A fitted model's guesses for possibly hypothetical materials

ML-r2SCAN+rVV10 run on Fm-3m ScSb(100) on an Im-3m Fe(100) substrate (remark: this method failed a lab check) finished: work of separation = 2.14 J/m²
ML-r2SCAN+rVV10 run on R-3m KNdS2(10-14) on a P4/nmm SrTiN2(001) substrate (remark: this method failed a lab check) finished: work of separation = 0.83 J/m²
ML-r2SCAN+rVV10 run on Fm-3m Al(111) on P-62m Pt2Ge(11-21) (remark: this method failed a lab check) finished: work of separation = 3.23 J/m²
ML-r2SCAN+rVV10 run on Pnma NiSi(001) on a Fm-3m SrBr2(111) substrate, fit 3 (remark: this method failed a lab check) finished: work of separation = 0.42 J/m²
ML-r2SCAN+rVV10 run on Pn-3m Cu2O(111) on a Pm-3m ErMg(111) substrate (remark: this method failed a lab check) finished: work of separation = 3.91 J/m²
ML-r2SCAN+rVV10 run on I41/a CaMoO4(001) on an I-42d CuInSe2(110) substrate (remark: this method failed a lab check) finished: work of separation = 0.45 J/m²
ML-r2SCAN+rVV10 run on R-3m Bi4Se3(0001) on a P-3m1 Hf2N2S(01-11) substrate (remark: this method failed a lab check) finished: work of separation = 0.43 J/m²
ML-r2SCAN+rVV10 run on P63/mmc Nd(0001) on a Cmc21 BaZnF4(010) substrate (remark: this method failed a lab check) finished: work of separation = 0.96 J/m²
ML-r2SCAN+rVV10 run on C2/m Al2O3(100) on a Fm-3m BaS(100) substrate (remark: this method failed a lab check) finished: work of separation = 0.47 J/m²
ML-r2SCAN+rVV10 run on I4/mcm Ta5Ge3(101) on a Pa-3 MgTe2(100) substrate, fit 2 (remark: this method failed a lab check) finished: work of separation = 1.97 J/m²
ML-r2SCAN+rVV10 run on Cmcm TiSi2(010) on I4/mmm K2MgH4(001) (remark: this method failed a lab check) finished: work of separation = 0.69 J/m²
ML-r2SCAN+rVV10 run on Pnma SrHfO3(001) on a Pnma Cd2GeAs4(100) substrate (remark: this method failed a lab check) finished: work of separation = 0.84 J/m²